Estimates from a network trained on simulations for known or invented materials

Crystal & Space group & Method & Result \\
\hline
tetragonal ZrAl₃ (zirconium trialuminide) & I4/mmm & ML-r2SCAN & average linear thermal expansion coefficient at room temperature 10.1 ×10⁻⁶ K⁻¹ \\
Al alloyed with Mn (T = 750 K) & - & ML-r2SCAN & Gibbs free energy of grain boundary segregation -0.09 eV \\